Estimated by a model fitted to DFT

surrogate r2SCAN+rVV10 predicts that Pnma ZrPtGe(001) on Pm-3m KZnF3(110) (remark: this method failed a lab check: work of separation) has a W_sep of 1.1 J m⁻².
surrogate r2SCAN+rVV10 predicts that the LaS(100)/Rh(100) interface has a W_sep of 2.92 J m⁻².